Machine-learning estimates, not calculations

ML-HSE06 run on tetragonal ZrO2, interstitial Si (Si(i)) diffusion, neutral charge state finished: migration barrier = 1.32 eV
ML-estimated r²SCAN run on Ge, interstitial C (C(i)) diffusion, 2- charge state finished: migration barrier = 0.67 eV
surrogate HSE06 run on ordered zinc-blende In0.5Ga0.5As, interstitial Ru (Ru(i)) diffusion, neutral charge state finished: migration barrier = 0.65 eV
ML-r²SCAN run on rutile GeO2, interstitial Mn (Mn(i)) diffusion, 2+ charge state finished: migration barrier = 0.47 eV
ML-r²SCAN run on orthorhombic YF3, interstitial Br (Br(i)) diffusion, 1+ charge state finished: migration barrier = 0.91 eV
ML-predicted r²SCAN run on 4H-SiC, interstitial Mg (Mg(i)) diffusion, 2+ charge state finished: migration barrier = 2.21 eV
ML-predicted r²SCAN run on bixbyite Y2O3, interstitial Hf (Hf(i)) diffusion, 4+ charge state finished: migration barrier = 2.11 eV
estimated HSE06 run on ZrSiO4 in I41/amd, Fe migration by the interstitial mechanism, zircon-type, charge +2 finished: migration barrier = 0.54 eV
ML-predicted r²SCAN run on rhombohedral LiTaO3, interstitial Se (Se(i)) diffusion, 4+ charge state finished: migration barrier = 2.8 eV
ML-HSE06 run on rutile SnO2, interstitial Ta (Ta(i)) diffusion, 2+ charge state finished: migration barrier = 1.83 eV
surrogate HSE06 run on Y3Al5O12 in Ia-3d, La migration by the interstitial mechanism, garnet, charge +3 finished: migration barrier = 1.68 eV
ML-estimated HSE06 run on GaAs, interstitial Pd (Pd(i)) diffusion, 1+ charge state finished: migration barrier = 0.31 eV
ML-predicted r²SCAN run on TiO2 in P42/mnm, Mn migration by the interstitial mechanism, rutile, charge +4 finished: migration barrier = 1.22 eV
surrogate r²SCAN run on zinc-blende BAs, interstitial Ca (Ca(i)) diffusion, 2+ charge state finished: migration barrier = 2.02 eV
estimated r²SCAN run on CdTe in F-43m, Mo migration by the interstitial mechanism, zinc-blende, charge +3 finished: migration barrier = 1.13 eV
ML-predicted r²SCAN run on GaP, migration of the Se(P)–V(P) pair, 2- charge state finished: migration barrier = 3.06 eV